Surrogate-model predictions

copper(111)–Zr-terminated orthorhombic perovskite-structured strontium zirconate (010) interface | surrogate r²SCAN+rVV10 (remark: this method failed a lab check: a work of adhesion's change between two substrates) | ideal work of separation (W_sep): 1.15 J m-2
TmAu(110) (Pm-3m)/BaMg2Sb2(10-11) (P-3m1) interface | surrogate r²SCAN+rVV10 (remark: this method failed a lab check: work of separation) | separation work: 1.13 J m-2
dititanium oxide (10-10) (P-3m1)/titanium carbide (100) (Fm-3m) interface | surrogate r²SCAN+rVV10 | separation work: 4.39 J m-2
Ta4N5(100) (I4/m)/Nb2AlC(0001) (P63/mmc) interface | surrogate r²SCAN+rVV10 | separation work: 3.8 J m-2
Ti2GaN(0001) (P63/mmc)/RuAl2(001) (Fddd) interface | surrogate r²SCAN+rVV10 (remark: this method failed a lab check: work of separation) | separation work: 4.38 J m-2
tungsten(110)–Zr-terminated orthorhombic perovskite-structured calcium zirconate (010) interface | surrogate r²SCAN+rVV10 (remark: this method failed a lab check: a work of adhesion's change between two substrates) | ideal work of separation (W_sep): 1.98 J m-2
LaPb3(100) (Pm-3m)/AuSn4(001) (Ccce) interface | surrogate r²SCAN+rVV10 | separation work: 1.34 J m-2
Ti3B4(001) (Immm)/nickel disilicide (110) (Fm-3m) interface | surrogate r²SCAN+rVV10 | separation work: 3.19 J m-2
Fd-3m NdPt2(110) on Pna21 ZnSiN2(010) | surrogate r²SCAN+rVV10 (remark: this method failed a lab check: work of separation) | separation work: 2.28 J m-2
LaCu2(10-10) (P6/mmm)/TiRe(110) (Pm-3m) interface | surrogate r²SCAN+rVV10 | separation work: 3.69 J m-2
yttrium monosilicide (001) (Cmcm)/HfW2(110) (Fd-3m) interface | surrogate r²SCAN+rVV10 | separation work: 3.29 J m-2
cerium(001)–titanium dioxide (001) (anatase type) interface | surrogate r²SCAN+rVV10 (remark: this method failed a lab check: a work of adhesion's change between two substrates) | ideal work of separation (W_sep): 2.55 J m-2
RbNdO2(0001) (R-3m)/antimony telluride (0001) (R-3m) interface | surrogate r²SCAN+rVV10 | separation work: 0.37 J m-2
tantalum monoboride (010) (Cmcm)/tantalum(100) (Im-3m) interface | surrogate r²SCAN+rVV10 | separation work: 7.16 J m-2
terbium nitride (100) (Fm-3m)/silica(001) (P41212) interface | surrogate r²SCAN+rVV10 | separation work: 2.91 J m-2
pentavanadium trisilicide (110) (I4/mcm)/magnesium silicide (110) (Fm-3m) interface | surrogate r²SCAN+rVV10 (remark: this method failed a lab check: work of separation) | separation work: 2.44 J m-2